Values estimated by a neural network for known or invented materials (not first-principles results):

Formula, Symmetry, Functional, Interband contribution to ε2 at 0.5 eV
tetragonal CoMg₂LaSr, P4/mmm, ML-DFT-r2SCAN, 36.7
orthorhombic Li₅Si₂B₁₂, Amm2, ML-DFT-r2SCAN, 13.9
monoclinic Zr₂Ti₄SiAu, C2/m, ML-DFT-r2SCAN, 70
monoclinic BaB₄Ir₁₂Au₁₁, C2/m, ML-DFT-r2SCAN, 99
tetragonal InZn₂Ca₅, I4/mcm, ML-DFT-r2SCAN, 69
ZrTiNi2Cu2Ta2, P4/mmm, ML-DFT-r2SCAN, 68
cubic PdIrSi, F4̄3m, ML-DFT-r2SCAN, 20.7
tetragonal NiTi₂YBa₂O₈, I4mm, ML-r²SCAN+U, 1.71